Predictions of a model fitted to DFT

## Ba3Ti2N6 in I4/mmm
ML-r2SCAN results
elastic tensor component C11: 180 GPa